Estimated by a model fitted to DFT

VB2 (10-12) [P6/mmm]/Y2C3 (100) [I-43d] by surrogate r²SCAN+rVV10 → interface separation energy 3.53 J m⁻²
NdZn (100) [Pm-3m]/La (0001) [P6_3/mmc] by surrogate r²SCAN+rVV10 → interface separation energy 2.03 J m⁻²
Sb (0001)/ReO3 (110) interface by surrogate r²SCAN+rVV10 (remark: this method has passed no lab check, and failed one on pairs that react) → work of interfacial separation per unit area 0.33 J m⁻²
V3Si (100) [Pm-3n]/GdNbO4 (110) [C2/c] by surrogate r²SCAN+rVV10 (remark: this method failed a lab check: work of separation) → interface separation energy 2.08 J m⁻²
NdTe (100) [Fm-3m]/Pt (111) [Fm-3m] by surrogate r²SCAN+rVV10 → interface separation energy 2.81 J m⁻²
YCo5 (0001) [P6/mmm]/Bi3Se4 (0001) [R-3m] by surrogate r²SCAN+rVV10 → interface separation energy 2.28 J m⁻²
P63/mmc Ti(10-10) on Immm Rb2PtS2(001) by surrogate r²SCAN+rVV10 (remark: this method failed a lab check: work of separation) → interface separation energy 0.56 J m⁻²
CuAu (101) [P4/mmm]/HfH2 (101) [I4/mmm] by surrogate r²SCAN+rVV10 → interface separation energy 2.48 J m⁻²
W (110) [Im-3m]/PtCoO2 (01-12) [R-3m] by surrogate r²SCAN+rVV10 → interface separation energy 3.96 J m⁻²
P6/mmm FeSn(10-10) on Pm-3m Cu3Au(110) by surrogate r²SCAN+rVV10 → interface separation energy 2.45 J m⁻²
MoO2 (100) [P2_1/c]/Fe (100) [Im-3m] by surrogate r²SCAN+rVV10 → interface separation energy 2.62 J m⁻²
Mo2B (001) [I4/mcm]/KNbO3 (010) [Amm2] by surrogate r²SCAN+rVV10 (remark: this method failed a lab check: work of separation) → interface separation energy 1.79 J m⁻²
PdSb2 (111) [Pa-3]/RuTe2 (111) [Pa-3] by surrogate r²SCAN+rVV10 (remark: this method failed a lab check: work of separation) → interface separation energy 1.88 J m⁻²
P6/mmm YGa2(10-11) on P6/mmm LaZn5(10-10) by surrogate r²SCAN+rVV10 → interface separation energy 2.33 J m⁻²
V5Si3 (100) [I4/mcm]/ScAuSn (100) [F-43m] by surrogate r²SCAN+rVV10 (remark: this method failed a lab check: work of separation) → interface separation energy 2.65 J m⁻²
SrGa4 (112) [I4/mmm]/HoN (100) [Fm-3m] by surrogate r²SCAN+rVV10 (remark: this method failed a lab check: work of separation) → interface separation energy 1.07 J m⁻²